Properties predicted by machine learning (not calculations):

ML-r²SCAN+rVV10 gives glassy 55.1GeO<sub>2</sub>·36.7TiO<sub>2</sub>·6.1WO<sub>3</sub>·2Bi<sub>2</sub>O<sub>3</sub> (remark: a learned potential made the glass) an energy of formation from the elements of -2.28 eV atom⁻¹.
ML-DFT-r2SCAN predicts that melt-quenched amorphous Ni<sub>81</sub>Au<sub>10</sub>P<sub>9</sub> (remark: a learned potential made the glass) has an energy of formation from the elements of 0.01 eV atom⁻¹.
ML-r²SCAN+rVV10 predicts that glassy 32.8K<sub>2</sub>O·23.4Al<sub>2</sub>O<sub>3</sub>·31.2SiO<sub>2</sub>·12.5CaO (remark: a learned potential made the glass) has an energy of formation from the elements of -2.85 eV atom⁻¹.
ML-r²SCAN+rVV10 gives glassy 48.8Nb<sub>2</sub>O<sub>5</sub>·45MgO·6.2P<sub>2</sub>O<sub>5</sub> (remark: a learned potential made the glass) an energy of formation from the elements of -2.86 eV atom⁻¹.
ML-r²SCAN+rVV10 predicts that amorphous Y54Ge46 oxide (remark: a learned potential made the glass) has an energy of formation from the elements of -2.88 eV atom⁻¹.
ML-r²SCAN+rVV10 gives amorphous Si54Hf16Mo15B15 oxide (remark: a learned potential made the glass) an energy of formation from the elements of -2.92 eV atom⁻¹.
ML-DFT-r2SCAN gives melt-quenched amorphous Zr<sub>50</sub>Ni<sub>50</sub> (remark: a learned potential made the glass) an energy of formation from the elements of -0.31 eV atom⁻¹.
ML-r²SCAN+rVV10 gives glassy Si<sub>0.83</sub>Sr<sub>0.17</sub>O<sub>0.579</sub>N<sub>0.834</sub> (remark: a learned potential made the glass) an energy of formation from the elements of -1.87 eV atom⁻¹.
ML-r²SCAN+rVV10 gives glassy La<sub>62</sub>Al<sub>34</sub>Se<sub>4</sub> (remark: a learned potential made the glass) an energy of formation from the elements of -0.31 eV atom⁻¹.
ML-r²SCAN+rVV10 gives glassy 78.8SiO<sub>2</sub>·17.6ZrO<sub>2</sub>·3.6Al<sub>2</sub>O<sub>3</sub> (remark: a learned potential made the glass) an energy of formation from the elements of -3.08 eV atom⁻¹.
ML-r²SCAN+rVV10 predicts that glassy 49.4SiO<sub>2</sub>·35.6CaO·14.9Al<sub>2</sub>O<sub>3</sub> (remark: a learned potential made the glass) has an energy of formation from the elements of -3.20 eV atom⁻¹.
ML-r²SCAN+rVV10 predicts that glassy Hf<sub>0.54</sub>La<sub>0.38</sub>Si<sub>0.08</sub>O<sub>0.849</sub>N<sub>0.641</sub> (remark: a learned potential made the glass) has an energy of formation from the elements of -2.78 eV atom⁻¹.
ML-r²SCAN+rVV10 predicts that amorphous Sn91La9 oxide (remark: a learned potential made the glass) has an energy of formation from the elements of -1.90 eV atom⁻¹.
ML-DFT-r2SCAN predicts that melt-quenched amorphous Ni<sub>57</sub>Ta<sub>26</sub>Si<sub>17</sub> (remark: a learned potential made the glass) has an energy of formation from the elements of -0.30 eV atom⁻¹.
ML-r²SCAN+rVV10 gives amorphous Si35Sn26In24Ti15 oxide (remark: a learned potential made the glass) an energy of formation from the elements of -2.39 eV atom⁻¹.
ML-r²SCAN+rVV10 gives glassy P<sub>21</sub>Se<sub>79</sub> (remark: a learned potential made the glass) an energy of formation from the elements of 0.05 eV atom⁻¹.
ML-r²SCAN+rVV10 gives glassy Zn<sub>5</sub>Te<sub>88</sub>S<sub>7</sub> (remark: a learned potential made the glass) an energy of formation from the elements of 0.08 eV atom⁻¹.
ML-r²SCAN+rVV10 gives amorphous As61Zn26Sc13 oxide (remark: a learned potential made the glass) an energy of formation from the elements of -1.87 eV atom⁻¹.
ML-r²SCAN+rVV10 predicts that glassy 85.7HfO<sub>2</sub>·14.3In<sub>2</sub>O<sub>3</sub> (remark: a learned potential made the glass) has an energy of formation from the elements of -3.29 eV atom⁻¹.
ML-r²SCAN+rVV10 predicts that amorphous Si60Te23Ca17 oxynitride with 59% N (remark: a learned potential made the glass) has an energy of formation from the elements of -1.61 eV atom⁻¹.
ML-r²SCAN+rVV10 predicts that glassy 87SnO<sub>2</sub>·13P<sub>2</sub>O<sub>5</sub> (remark: a learned potential made the glass) has an energy of formation from the elements of -1.87 eV atom⁻¹.
ML-r²SCAN+rVV10 predicts that glassy As<sub>20</sub>Te<sub>6</sub>S<sub>74</sub> (remark: a learned potential made the glass) has an energy of formation from the elements of 0.04 eV atom⁻¹.
ML-r²SCAN+rVV10 gives glassy 85.1SiO<sub>2</sub>·7.2B<sub>2</sub>O<sub>3</sub>·3.3Al<sub>2</sub>O<sub>3</sub>·4.4MgO (remark: a learned potential made the glass) an energy of formation from the elements of -2.93 eV atom⁻¹.
ML-DFT-r2SCAN predicts that amorphous Fe71Ti13Co16 (remark: a learned potential made the glass) has an energy of formation from the elements of 0.04 eV atom⁻¹.